Surrogate-model predictions

| Crystal | Symmetry | System | Theory | Result |
|---|---|---|---|---|
| ZrHfO₄ | Pc, monoclinic | nearest-neighbor Si_Hf–Oᵢ pair, alloy in an ordered configuration | ML-predicted hybrid DFT (HSE06) | binding energy (positive if they attract) (between neutral defects) 0.92 eV |
| monoclinic ZrO₂ | P2₁/c, monoclinic | nearest-neighbor La_Zr–Coᵢ pair | surrogate hybrid DFT (HSE06) | binding energy (positive if they attract) (La_Zr(-1) + Co_i(0) → La_Zr–Co_i(-1)) 0.31 eV |
| diamond (C) | - | nearest-neighbor B_C–Clᵢ pair | ML-predicted hybrid DFT (HSE06) | binding energy (positive if they attract) (B_C(-1) + Cl_i(+1) → B_C–Cl_i(0)) 2.01 eV |
| CdTe | - | nearest-neighbor Ag_Cd–P_Cd pair | ML-hybrid DFT (HSE06) | binding energy (positive if they attract) (between neutral defects) 1.58 eV |
| 4H-SiC | - | nearest-neighbor Na_C–Siᵢ pair | ML-estimated hybrid DFT (HSE06) | binding energy (positive if they attract) (between neutral defects) 4.8 eV |
| zinc-blende GaAs | F-43m | Be on Ga's site next to I on As's site | surrogate hybrid DFT (HSE06) | binding energy (positive if they attract) (Fermi level at the conduction band's bottom) 0.71 eV |
| β-Si₃N₄ | - | nearest-neighbor Al_Si–Naᵢ pair | ML-estimated hybrid DFT (HSE06) | binding energy (positive if they attract) (Al_Si(-1) + Na_i(+1) → Al_Si–Na_i(0)) 0.75 eV |
| rutile SnO₂ | - | nearest-neighbor Be_Sn–In_Sn pair | ML-estimated hybrid DFT (HSE06) | binding energy (positive if they attract) (between neutral defects) 1.07 eV |
| zircon-type HfSiO₄ | - | nearest-neighbor Re_Hf–Clᵢ pair | ML-predicted hybrid DFT (HSE06) | binding energy (positive if they attract) (Fermi level at the valence band's top) -1.62 eV |
| monoclinic HfO₂ | - | nearest-neighbor Re_Hf–Fᵢ pair | ML-hybrid DFT (HSE06) | binding energy (positive if they attract) (Re_Hf(-2) + F_i(-1) → Re_Hf–F_i(-3)) -0.22 eV |
| 2H-WS₂ | - | nearest-neighbor Ga_W–Zn_W pair | surrogate hybrid DFT (HSE06) | binding energy (positive if they attract) (Fermi level at mid-gap) -0.22 eV |
| α-Al2O3 | R-3c | S on O's site next to interstitial Ni | surrogate hybrid DFT (HSE06) | binding energy (positive if they attract) (S_O(+2) + Ni_i(+3) → S_O–Ni_i(+5)) -1.5 eV |
| beta-Ga₂O₃ | - | nearest-neighbor Hf_Ga–Hf_Ga pair | estimated hybrid DFT (HSE06) | binding energy (positive if they attract) (Hf_Ga(+1) + Hf_Ga(+1) → Hf_Ga–Hf_Ga(+2)) -0.32 eV |
| Ge | - | nearest-neighbor Ta_Ge–V_Ge pair | ML-estimated hybrid DFT (HSE06) | binding energy (positive if they attract) (between neutral defects) 1.89 eV |
| α-quartz SiO₂ | - | nearest-neighbor C_O–Nb_Si pair | estimated hybrid DFT (HSE06) | binding energy (positive if they attract) (Fermi level at the valence band's top) -0.69 eV |
| wurtzite GaN | P63mc | vacancy of Ga next to interstitial Be | ML-estimated hybrid DFT (HSE06) | binding energy (positive if they attract) (Fermi level at the valence band's top) 1.38 eV |
| cubic CeO2 | - | defect pair of Na at an interstitial site and a Ge-on-Ce substitution | ML-predicted hybrid DFT (HSE06) | binding energy (positive if they attract) (between neutral defects) 1.05 eV |
| wurtzite ZnO | P63mc | Cd on Zn's site next to Cl on O's site | ML-predicted hybrid DFT (HSE06) | binding energy (positive if they attract) (Cd_Zn(0) + Cl_O(+1) → Cd_Zn–Cl_O(+1)) 0.01 eV |
| bixbyite In₂O₃ | Ia-3, cubic | nearest-neighbor Be_In–Si_In pair | ML-estimated hybrid DFT (HSE06) | binding energy (positive if they attract) (Fermi level at the conduction band's bottom) 0.64 eV |
| alpha-BeO | - | nearest-neighbor K_Be–Hᵢ pair | ML-predicted hybrid DFT (HSE06) | binding energy (positive if they attract) (between neutral defects) 6.26 eV |
| AlN | - | nearest-neighbor C_N–Nᵢ pair | ML-hybrid DFT (HSE06) | binding energy (positive if they attract) (C_N(+1) + N_i(+3) → C_N–N_i(+4)) 3.15 eV |
| zinc-blende InP | F-43m | Sn on In's site next to Y on In's site | ML-estimated hybrid DFT (HSE06) | binding energy (positive if they attract) (Sn_In(+1) + Y_In(0) → Sn_In–Y_In(+1)) 0 eV |
| h-BN | - | nearest-neighbor C_B–Si_B pair | surrogate hybrid DFT (HSE06) | binding energy (positive if they attract) (between neutral defects) 0.94 eV |
| Si | - | nearest-neighbor Ag_Si–Lu_Si pair | estimated hybrid DFT (HSE06) | binding energy (positive if they attract) (Fermi level at the conduction band's bottom) 0.92 eV |